Machine-learning estimates, not calculations

{"formula": "rock-salt MgO", "case": "pair made of C incorporated on the O sublattice and P incorporated on the O sublattice", "xc": "ML-predicted HSE06", "binding energy (positive if they attract) (C_O(+1) + P_O(+1) → C_O–P_O(+2)) [eV]": 3.27}
{"formula": "2H-WS2", "sg": "No. 194", "case": "pair made of C incorporated on the S sublattice and Ca incorporated on the W sublattice", "xc": "estimated HSE06", "remark": "shallow levels aren't counted", "transition level above valence band (-1/-2) [eV]": 0.98}
{"formula": "rhombohedral AlLaO3", "case": "pair made of C incorporated on the Al sublattice and F incorporated on the O sublattice", "xc": "ML-HSE06", "binding energy (positive if they attract) (C_Al(-2) + F_O(+1) + e⁻ → C_Al–F_O(-2)) [eV]": 1.05}
{"formula": "zircon-type ZrSiO4", "sg": "No. 141", "case": "As interstitial migration, charge state +5", "xc": "ML-r2SCAN", "migration barrier [eV]": 1.49}
{"formula": "wurtzite AlN", "sg": "No. 186", "case": "pair made of a missing N atom and Na in an interstitial position", "xc": "estimated HSE06", "remark": "shallow levels aren't counted", "transition level above valence band (0/-1) [eV]": 4.67}
{"formula": "SiC", "sg": "P63mc", "case": "Zn migration by the vacancy mechanism, 4H, on Si's site, paired with a vacancy of Si, charge 0", "xc": "ML-estimated r2SCAN", "migration barrier [eV]": 4.92}
{"formula": "ordered Hf0.5Zr0.5O2", "sg": "No. 7", "case": "pair made of Al incorporated on the Hf sublattice and Li incorporated on the Zr sublattice, alloy with ordered site occupancy", "xc": "ML-HSE06", "binding energy (positive if they attract) (Al_Hf(-1) + Li_Zr(-1) → Al_Hf–Li_Zr(-2)) [eV]": 0.71}
{"formula": "monoclinic HfO2", "sg": "P21/c", "case": "W on Hf's site next to interstitial Li", "xc": "estimated HSE06", "remark": "shallow levels aren't counted", "transition level above valence band (0/-2) [eV]": 5.14}
{"formula": "wurtzite BeO", "sg": "No. 186", "case": "P interstitial migration, charge state +1", "xc": "estimated HSE06", "migration barrier [eV]": 1.65}
{"formula": "α-quartz SiO2", "sg": "No. 154", "case": "pair made of H in an interstitial position and Li in an interstitial position", "xc": "ML-predicted HSE06", "binding energy (positive if they attract) (H_i(+1) + Li_i(+1) → H_i–Li_i(+2)) [eV]": -1.15}
{"formula": "zinc-blende CdTe", "sg": "No. 216", "case": "diffusion of Te-site F via Te vacancies, charge state +3", "xc": "ML-r2SCAN", "migration barrier [eV]": 1.16}
{"formula": "cubic diamond (C)", "case": "pair made of a substitutional La impurity and Cr in an interstitial position", "xc": "surrogate HSE06", "binding energy (positive if they attract) (between neutral defects) [eV]": 4.51}
{"formula": "zinc-blende Si0.5Ge0.5", "case": "pair made of As incorporated on the Ge sublattice and Li in an interstitial position, alloy with ordered site occupancy", "xc": "surrogate HSE06", "binding energy (positive if they attract) (As_Ge(+1) + Li_i(+1) + 2 e⁻ → As_Ge–Li_i(0)) [eV]": 0.16}
{"formula": "theta-Al2O3", "sg": "No. 12", "case": "pair made of Cd incorporated on the Al sublattice and W incorporated on the Al sublattice", "xc": "surrogate HSE06", "binding energy (positive if they attract) (Cd_Al(-1) + W_Al(+1) → Cd_Al–W_Al(0)) [eV]": 0.59}
{"formula": "cubic ZnSe", "case": "pair made of Sn incorporated on the Zn sublattice and a native Se interstitial", "xc": "surrogate HSE06", "remark": "shallow levels aren't counted", "transition level above valence band (+2/0) [eV]": 1.42}
{"formula": "C54 TiSi2", "sg": "No. 70", "case": "diffusion of Si-site O via Si vacancies", "xc": "ML-predicted r2SCAN", "migration barrier [eV]": 1.02}